Calculated results with some random noise added

compound	symmetry	system	theory	remark	result
α-quartz silicon dioxide	-	nearest-neighbor N$_{\mathrm{O}}$–N$_{\mathrm{O}}$ pair	approximate HSE06	the host may rearrange around N_O–N_O(0); N_O–N_O(0) may not be converged	acceptor level (0/−) below E$_c$ 3.07 eV
α-Al2O3	R-3c	La on Al's site	approximate HSE06	-	double donor level (2+/+) below E$_c$ 7.26 eV
4H-silicon carbide	P6$_3$mc, no. 186	nearest-neighbor V$_{\mathrm{C}}$–Si$_{\mathrm{C}}$ pair	approximate HSE06	Si_C–v_C can rearrange into a lower defect	acceptor level (0/−) below E$_c$ 0.59 eV
c-indium(III) oxide	-	nearest-neighbor H$_{\mathrm{i}}$–N$_{\mathrm{O}}$ pair	approximate HSE06	-	transition level (3+/0) below E$_c$ 1.11 eV